{"compound": "stack of two CuCl(OH) monolayers", "method": "ML-r²SCAN+rVV10", "remark": "this method failed a lab check", "work of separation W_sep [J m-2]": 0.449}
{"compound": "stack of two MgF(OH) monolayers", "method": "ML-r²SCAN+rVV10", "remark": "this method failed a lab check", "work of separation W_sep [J m-2]": 0.610}
{"compound": "stack of two TiCu₂Te₄ monolayers", "method": "ML-r²SCAN+rVV10", "remark": "this method failed a lab check", "work of separation W_sep [J m-2]": 0.369}
{"compound": "stack of two TiLaTe₆ monolayers", "method": "ML-r²SCAN+rVV10", "remark": "this method failed a lab check", "work of separation W_sep [J m-2]": 0.371}